Estimates, from a fitted model

For each compound: ML-estimated c-axis length [Angstrom]; ML-estimated formation enthalpy [eV/atom]; ML-estimated Debye temperature [K]; ML-estimated modulus of compression [GPa]
Fe12P5 (P-31m) 3.91, -0.41, 460, 163
tetragonal B2DyRu2 (I4/mmm) 9.2, -0.56, 362, 180
BaErF$_6$ (P4$_2$/m) 6.9, -4.0, 288, 63
CaCo$_5$ (P6/mmm) 3.92, -0.02, 377, 115
Sm3S4O12F (P63) 7.7, -2.5, 339, 57
Pr2Pd2Ge (P4/mbm) 4.05, -0.9, 214, 81
Zr$_{0.85}$Ti$_{0.15}$B$_2$ (P6/mmm) 4.40, -1.1, 952, 235
Au$_2$CdPr$_2$ (P4/mbm) 3.70, -0.71, 176, 70
SrMg3GeN4 (I41/a) 9.0, -0.9, 537, 113
Li$_4$Sn$_2$Zr (R$\bar{3}$m) 19.8, -0.46, 309, 44.0
Gd$_{0.4}$Nd$_{0.6}$Mn$_3$ (P6$_3$/mmc) 7.3, -0.12, 293, 70